Estimated by a model fitted to DFT

estimated HSE06 gives a nearest-neighbor pair of a Mg atom occupying an Al site and a Li atom occupying an Al site in α-Al2O3 a binding energy of the neutral pair of 0.87 eV.
ML-predicted HSE06 predicts that the nearest-neighbour pair of substitutional Li on the Hf site and a single F atom replacing O in monoclinic HfO2 has a fixed-charge binding energy for F_O(+1) + Li_Hf(+1) → F_O–Li_Hf(+2) of 0.2 eV.
ML-predicted HSE06 gives a Sn_Si substitution beside substitutional La on the Si sublattice in 3C-SiC (F-43m) an energy gain upon La_Si(0) + Sn_Si(0) → La_Si–Sn_Si(0) of -0.04 eV.